Estimates for ideal, clean interfaces

At the ML-r2SCAN+rVV10 level, In(001) on top of ε-GaSe(0001) (remark: this method failed a lab check: work of separation) shows a work of separation of 0.34 J/m².
According to ML-r2SCAN+rVV10, In(110) on top of CuInSe2(110) (remark: this method failed a lab check: work of separation) has a work of separation of 0.6 J/m².